None of the values below was calculated or measured; each is a machine-learned estimate of what the named method would yield. Some random noise has been added.

Question: For substitutional Bi complexed with substitutional Br (BiSi–BrSi) in Si, what is the binding energy Eb for neutral pair from neutral constituents (positive means attraction) in estimated HSE06 hybrid DFT? Answer: 0.90 eV.
Estimated HSE06 hybrid DFT predicts the association energy (energy cost of separating the pair) for neutral pair from neutral constituents for the Na<sub>i</sub>–Mn<sub>i</sub> center in α-Ge to be 0.9 eV.
Going by estimated HSE06 hybrid DFT, the binding energy Eb for neutral defects (positive means attraction) for the Be(Ge)–V(Si) center in zinc-blende Si0.5Ge0.5 (#216, modeled as an ordered alloy) should be 1.0 eV.
At the estimated r2SCAN meta-GGA level, the solute segregation energy (energy with the dopant at its preferred interface site less that with it in the semiconductor) for the Na_i defect at an interface site in the GdSi/Ge(110) stack (remark: an idealized interface) is -1.7 eV.
For a nearest-neighbor N_{i}–Si_{Se} pair in ZnSe, estimated HSE06 hybrid DFT gives the pairing energy (isolated defects minus complex) for neutral defects as 3.6 eV.
When the complex formed when the Al_i defect joins the Al4V complex in diamond-cubic Ge (Fd-3m) is treated with estimated HSE06 hybrid DFT, the incremental binding energy (separate cluster and interstitial minus the combined complex, all neutral) is 2.74 eV.
We report the estimated HSE06 hybrid DFT E_bind (neutral pair from neutral constituents, > 0 is attractive) for the hydrogen–silver complex (HGe–AgGe) in germanium as about 1.40 eV.
Going by estimated r2SCAN meta-GGA, the interfacial segregation energy for substitutional Ga in the interfacial region of Cd/Si(100) (remark: an idealized interface) should be -0.53 eV.
The estimated HSE06 hybrid DFT association energy (neutral defects, positive means attraction) for a S-site vacancy next to an interstitial Cr atom in cubic ZnS is about 2.80 eV.
What does estimated r2SCAN meta-GGA give for the best-site segregation energy of interstitial Hf where Ta2Co meets Si(100) (remark: an idealized interface)? -2.4 eV.
Q: What is the estimated HSE06 hybrid DFT binding energy Eb for neutral pair from neutral constituents (isolated defects minus complex) for the vacancy-rhenium pair (Va_C–Re_Si) in 3C-silicon carbide (#216)? A: about 3.2 eV.
We consider diamond-cubic Ge (No. 227) containing N at an interstitial site attached to a cluster of three In substituted next to a vacancy (remark: all defects neutral), for which the estimated HSE06 hybrid DFT incremental interstitial binding energy is 3.3 eV.
